These calculated values have been blurred a little, so none is exact

approximate HSE06 run on rock-salt MgO, single Sc atom replacing Mg immediately neighbouring F occupying one O site (remark: at or just beyond a band edge in HSE06) finished: transition level above valence band (0/-1) = 6.85 eV
approximate HSE06 run on silicon, nearest-neighbor pair of tellurium at a silicon site and an aluminum atom occupying a silicon site finished: E(+1/0) − E_VBM = 1.58 eV
approximate HSE06 run on wurtzite AlN, nearest-neighbour configuration of Hf occupying one Al site and O substituting for N finished: 0/-1 charge-state transition energy above the VBM = 4.93 eV
approximate HSE06 run on monoclinic ZrO2 [P21/c], complex of Mg on the Zr site and Nb on the Zr site (remark: the host may rearrange around Mg_Zr–Nb_Zr(+2); the host may rearrange around Mg_Zr–Nb_Zr(+1)) finished: transition level above valence band (+2/+1) = 1.06 eV
approximate HSE06 run on HfZrO4 [Pc], nearest-neighbor pair of a Ta_Hf substitution and Sc on the Hf site, an ordered alloy (remark: some electrons of Sc_Hf–Ta_Hf(-4) may be the host's own) finished: thermodynamic -1/-4 level above the valence band = 4.62 eV
approximate HSE06 run on monoclinic HfO2, nearest-neighbor pair of magnesium in place of one hafnium atom and magnesium at a hafnium site (remark: the host may rearrange around Mg_Hf–Mg_Hf(-1)) finished: -1/-2 ionization level above the VBM = 1.14 eV
approximate HSE06 run on bulk 2H-WS2, Re on W's site (remark: the donor level of Re_W is probably too deep) finished: transition level above valence band (+1/0) = 0.27 eV
approximate HSE06 run on SiGe, ordered as zinc blende (the real alloy is random), single Si vacancy immediately neighbouring one O atom in an interstitial position (remark: v_Si–O_i(-1) can rearrange into a lower defect; v_Si–O_i(-2) can rearrange into a lower defect) finished: position of the -1/-2 level above the VBM = 1 eV
approximate HSE06 run on zircon-type HfSiO4, nitrogen substituting for oxygen next to nitrogen in place of one oxygen atom finished: ε(0/-2) above the valence band maximum = 3.24 eV
approximate HSE06 run on sapphire (Al2O3), vacant Al site beside La replacing an Al atom (remark: La_Al–v_Al(0) can rearrange into a lower defect; the host may rearrange around La_Al–v_Al(0); La_Al–v_Al can rearrange into a lower defect) finished: transition level above valence band (0/-1) = 2.47 eV
approximate HSE06 run on bixbyite In2O3, substitutional gallium on the indium sublattice paired with a F_i interstitial (remark: Ga_In–F_i(+2) can rearrange into a lower defect; Ga_In–F_i(+1) can rearrange into a lower defect; Ga_In–F_i(+1) is lower with its parts further apart; Ga_In–F_i can rearrange into a lower defect) finished: +2/+1 level, VBM-referenced = 0.14 eV
approximate HSE06 run on wurtzite GaN [P63mc], Ca atom occupying a Ga site next to a Sc atom occupying a Ga site finished: 0/-1 ionization level above the VBM = 0.24 eV